Learned estimates of DFT results for materials that may not exist (not calculations)

1. chalcopyrite zinc germanium nitride, Ge self-interstitial: ML-HSE06 (remark: further charges may be stable) (+/0) donor level above the valence band 2.73 eV